monolayer BiOBr on PtTe by ML-r²SCAN+rVV10 with HSE06 band edges (remark: this method failed a lab check) => electron barrier -0.04 eV
1L-PtTe2 on a Ni(111) electrode by ML-r²SCAN+rVV10 with HSE06 band edges (remark: this method failed a lab check) => electron barrier 1.00 eV
1L-PtSe2 on a VTe2 electrode by ML-r²SCAN+rVV10 with HSE06 band edges (remark: this method failed a lab check) => electron barrier 0.81 eV
1L-α-In2Se3 (tetrahedral In down) on a Zn(0001) electrode by ML-r²SCAN+rVV10 with HSE06 band edges (remark: this method failed a lab check) => electron barrier 0.24 eV
monolayer GaTe on Zn(0001) by ML-r²SCAN+rVV10 with HSE06 band edges (remark: this method failed a lab check) => electron barrier 0.61 eV
1L-HfSe2 on a ZrSiS electrode by ML-r²SCAN+rVV10 with HSE06 band edges (remark: this method failed a lab check) => electron barrier 0.28 eV
1L-WS2 on a Ru(11-20) electrode by ML-r²SCAN+rVV10 with HSE06 band edges (remark: this method failed a lab check) => electron barrier 0.93 eV
monolayer ZrSe2 on Au(111) by ML-r²SCAN+rVV10 with HSE06 band edges (remark: this method failed a lab check) => electron barrier 0.26 eV